A fitted model's guesses.

TaVP4 (Cm, monoclinic) was studied in ML-r²SCAN, where its modulus of rigidity equals 126 GPa.
Within ML-r2SCAN+rVV10, PbC12Sb4H10I2 (P-1, triclinic) is found to have a modulus of rigidity of 15 GPa.
NbW2C2 (R-3m, rhombohedral) was studied in ML-r²SCAN, where its modulus of rigidity equals 151 GPa.
Ca4GeI4 (C2/m, monoclinic) was studied in ML-r2SCAN+rVV10, where its modulus of rigidity equals 14 GPa.
Within ML-r2SCAN+D4, CuAlCl4 (P-42c) is found to have a modulus of rigidity of 7 GPa.
CrLaN2 (I4_1/amd, tetragonal) was studied in ML-r²SCAN, where its modulus of rigidity equals 89 GPa.
Within ML-r²SCAN, Hf6TiZn3B8Pd18 (P2_1/c, monoclinic) is found to have a modulus of rigidity of 76 GPa.
WSb2O6 (P2_1, monoclinic) was studied in ML-r²SCAN, where its modulus of rigidity equals 36 GPa.
ZrSc4Nb2Si2Te8 (P-3m1, trigonal) was studied in ML-r²SCAN, where its modulus of rigidity equals 33 GPa.
La2Y2MgPdSe6 (Pc, monoclinic) was studied in ML-r²SCAN, where its modulus of rigidity equals 32 GPa.
KTaB4 (Im-3, cubic) was studied in ML-r²SCAN, where its modulus of rigidity equals 96 GPa.
AgScV2Te4 (Pmna, orthorhombic) was studied in ML-r2SCAN+rVV10, where its modulus of rigidity equals 28 GPa.